Machine-learning estimates, not calculations

At the surrogate r2SCAN+rVV10 level, CoAl(100) [Pm-3m] with a TaIr3(110) [Pm-3m] overlayer shows a work of separation of 6.4 J/m2.
According to surrogate r2SCAN+rVV10, HfGe2(021) [Cmcm] with a Zr(0001) [P6_3/mmc] overlayer has a work of separation of 3.3 J/m2.
According to surrogate r2SCAN+rVV10, KAuO2(011) [Pmmm] with an InSe(0001) [R3m] overlayer has a work of separation of 0.3 J/m2.
At the surrogate r2SCAN+rVV10 level, SrF2(110) [Fm-3m] with a RbI(110) [Fm-3m] overlayer shows a work of separation of 0.4 J/m2.
At the surrogate r2SCAN+rVV10 level, YPt3(111) [Pm-3m] with a VTc(110) [Pm-3m] overlayer shows a work of separation of 4.2 J/m2.
At the surrogate r2SCAN+rVV10 level, the interface between Ba(110) and WSi2(001) (molybdenum disilicide structure) (remark: this method has passed no lab check, and failed one on pairs that react) shows a work of separation of 2.3 J/m2.
According to surrogate r2SCAN+rVV10, FeAl3Si2(001) [Pbcn] with a Ta2B(001) [I4/mcm] overlayer has a work of separation of 4.4 J/m2.
At the surrogate r2SCAN+rVV10 level, Ti3O(0001) [P-31c] with a Ti2AlN(0001) [P6_3/mmc] overlayer shows a work of separation of 4.8 J/m2.
At the surrogate r2SCAN+rVV10 level, P63/mmc SrIn2P2(0001) on R-3m Bi2Se3(0001) shows a work of separation of 0.9 J/m2.
At the surrogate r2SCAN+rVV10 level, ThCl4(101) [I4_1/amd] with a CrO2(100) [P4_2/mnm] overlayer (remark: this method failed a lab check: work of separation) shows a work of separation of 0.4 J/m2.
According to surrogate r2SCAN+rVV10, GaAs(100) [F-43m] with a ThTe(110) [Pm-3m] overlayer (remark: this method failed a lab check: work of separation) has a work of separation of 1.6 J/m2.
At the surrogate r2SCAN+rVV10 level, Au(100) [Fm-3m] with a Cs(110) [Im-3m] overlayer shows a work of separation of 1.2 J/m2.
At the surrogate r2SCAN+rVV10 level, Ga2O3(01-12) [R-3c] with a ZrB12(100) [Fm-3m] overlayer (remark: this method failed a lab check: work of separation) shows a work of separation of 2.9 J/m2.
At the surrogate r2SCAN+rVV10 level, NdCd(100) [Pm-3m] with a TaN(10-10) [P-6m2] overlayer shows a work of separation of 2.6 J/m2.
According to surrogate r2SCAN+rVV10, NiTe2(0001) [P-3m1] with a MoSi2(001) [I4/mmm] overlayer has a work of separation of 1.1 J/m2.
At the surrogate r2SCAN+rVV10 level, Ga2O3(10-11) [R-3c] with a PdHg(101) [P4/mmm] overlayer (remark: this method failed a lab check: work of separation) shows a work of separation of 1.1 J/m2.
At the surrogate r2SCAN+rVV10 level, R-3m MoB2(10-14) on I4/mmm Gd2BiO2(103) shows a work of separation of 1.8 J/m2.
According to surrogate r2SCAN+rVV10, the interface between K(110) and VC(110) (rock salt structure) (remark: this method has passed no lab check, and failed one on pairs that react) has a work of separation of 1.3 J/m2.
At the surrogate r2SCAN+rVV10 level, P212121 GeF2(011) on P-4m2 InGaSb2(100) [zincblende (110)] shows a work of separation of 0.3 J/m2.
At the surrogate r2SCAN+rVV10 level, Sb2S3(100) [Pnma] with a Ga2AsP(112) [P-4m2] [zincblende (110)] overlayer shows a work of separation of 0.3 J/m2.
According to surrogate r2SCAN+rVV10, Pnma HfSi(210) on P21/m HfS3(001) (remark: this method failed a lab check: work of separation) has a work of separation of 0.9 J/m2.
At the surrogate r2SCAN+rVV10 level, Mo2N(001) [I4_1/amd] with a Ti2N(110) [P4_2/mnm] overlayer shows a work of separation of 4.7 J/m2.
According to surrogate r2SCAN+rVV10, BaHCl(001) [P4/nmm] with a SrMg(100) [Pm-3m] overlayer (remark: this method failed a lab check: work of separation) has a work of separation of 0.4 J/m2.
According to surrogate r2SCAN+rVV10, SrCl2(111) [Fm-3m] with a TiS2(0001) [P-3m1] overlayer has a work of separation of 0.2 J/m2.